Learned estimates of DFT results for possibly hypothetical materials

When amorphous SiO2/HfO2 with an oxide layer of 50% Ac and 50% Zr is calculated with ML-r²SCAN (remark: a learned potential made the glass; this method failed a lab check; the HfO2 is largely crystalline), the V_t shift is -0.41 V.
When amorphous SiO2/HfO2 with an oxide layer of 75% Ta and 25% B is calculated with ML-r²SCAN (remark: a learned potential made the glass; this method failed a lab check; the HfO2 is largely crystalline), the V_t shift is -0.21 V.